Neural-network predictions.

| crystal | symmetry | functional | result |
|---|---|---|---|
| Fddd Ag2SO4(001) on C2/m Ga2O3(100) | - | ML-r²SCAN+rVV10 | dipole potential step across the interface 0.1 eV |
| AuTlS$_2$ | I$\bar{4}$2d | ML-r²SCAN | interband ε$_2$ at 1 eV 10 |